Estimated by a model fitted to DFT

ML-predicted HSE06 predicts that the 1NN complex of the Be interstitial with the Hf_Si substitutional defect in β-Si3N4 (P63/m) (remark: shallow levels aren't counted) has a location of ε(0/-1) above the valence band edge of 4.75 eV.
estimated HSE06 predicts that Sr substituting for Hf paired with Br substituting for O at nearest-neighbour distance in ferroelectric orthorhombic HfO2 has a binding energy of the neutral pair of 5 eV.
ML-predicted HSE06 gives substitutional Sc on the Mg sublattice next to a Se atom occupying an O site in rock-salt MgO a fixed-charge binding energy for Sc_Mg(+1) + Se_O(+2) → Sc_Mg–Se_O(+3) of -0.87 eV.
estimated HSE06 predicts that the 1NN complex of one Ag atom in place of a host Zn atom with a single O vacancy in zincite (ZnO) has a binding energy (positive if they attract) (Ag_Zn(0) + v_O(+2) → Ag_Zn–v_O(+2)) of 0.74 eV.
estimated r2SCAN gives Ga on the Rh site paired with a Rh vacancy in Rh (fcc) a diffusion barrier of 1.73 eV.
surrogate HSE06 gives a complex of copper at an indium site and a vacancy on the indium site in bixbyite In2O3 a binding energy (positive if they attract) (Cu_In(0) + v_In(0) → Cu_In–v_In(0)) of 1.3 eV.
estimated HSE06 gives P occupying one B site as a nearest neighbour of Ba on the B sublattice in zinc-blende BN a binding energy (Fermi level at mid-gap) of 1.75 eV.
ML-r²SCAN predicts that interstitial vanadium diffusion in zincblende InP (doubly positive) has a migration barrier of 1.38 eV.
ML-HSE06 predicts that the first-neighbour pair formed by one F atom in place of a host As atom and a single P atom replacing As in zinc-blende GaAs (F-43m) (remark: shallow levels aren't counted) has an energy of the +2/0 transition above the valence band top of 0.64 eV.
surrogate HSE06 gives a single F atom replacing O in the first coordination shell of the Ca_Si substitutional defect in sinoite (Si2N2O) a binding energy of the complex formed via Ca_Si(0) + F_O(+1) → Ca_Si–F_O(+1) of 1.79 eV.
estimated HSE06 predicts that Na substituting for Mo next to Si replacing a Mo atom in bulk 2H-MoS2 (remark: shallow levels aren't counted) has a transition level above valence band (0/-1) of 0.03 eV.
ML-predicted HSE06 predicts that the nearest-neighbour configuration of Cd substituting for Al and substitutional Hf on the Al site in θ-Al2O3 has a pair binding energy at total charge +1 of 0.18 eV.
ML-HSE06 gives Ba on Sc's site next to a vacancy of O in bixbyite Sc2O3 (remark: shallow levels aren't counted) a position of the +2/+1 level above the VBM of 0.48 eV.
estimated HSE06 gives the Ge_Zr-V_Hf complex in Hf0.5Zr0.5O2 in hafnia's polar orthorhombic form, with Hf and Zr in alternate (001) planes (remark: shallow levels aren't counted) an energy of the 0/-1 transition above the valence band top of 1.58 eV.
estimated HSE06 predicts that the Hf_Al-Sr_Al complex in zinc-blende AlAs has a binding energy (positive if they attract) (Hf_Al(+1) + Sr_Al(+1) → Hf_Al–Sr_Al(+2)) of -0.08 eV.
ML-predicted HSE06 predicts that Ca substituting for Zn and a single Se vacancy side by side in zinc-blende ZnSe (remark: shallow levels aren't counted) has a thermodynamic +2/0 level above the valence band of 1.32 eV.
ML-HSE06 predicts that Cd at a Sn site paired with a Mg atom occupying a Sn site in rutile SnO2 has a binding energy (positive if they attract) (between neutral defects) of 1.42 eV.
estimated HSE06 gives the nearest-neighbour configuration of the Li_i defect and the Ag_C substitutional defect in diamond (remark: shallow levels aren't counted) a E(+1/0) − E_VBM of 0.72 eV.
estimated HSE06 predicts that the Sr_C substitutional defect directly beside the H_i defect in 4H-SiC (remark: shallow levels aren't counted) has a depth of the -1/-2 level below the CBM of 0.03 eV.
surrogate HSE06 predicts that a nearest-neighbor pair of N on the O site and K in place of one Y atom in bixbyite Y2O3 has a charge-conserving binding energy for K_Y(0) + N_O(+4) → K_Y–N_O(+4) of 1.97 eV.
ML-estimated HSE06 predicts that the H_i defect and C occupying one Zr site on neighbouring sites in zircon (ZrSiO4) has an energy gain upon C_Zr(-2) + H_i(-1) → C_Zr–H_i(-3) of 2.24 eV.
ML-predicted r2SCAN gives the +1 state of Nb_Ca with a neighbouring V_Ca in fluorite CaF2 a long-range migration barrier of 3.08 eV.
ML-predicted HSE06 gives the C_N-O_i pair in hexagonal GaN a binding energy (positive if they attract) (C_N(0) + O_i(+1) → C_N–O_i(+1)) of 1.97 eV.
ML-predicted HSE06 gives Ba substituting for Ti paired with substitutional Nb on the Ti sublattice in anatase TiO2 (remark: shallow levels aren't counted) a ε(+3/+2) − E_V of 0.64 eV.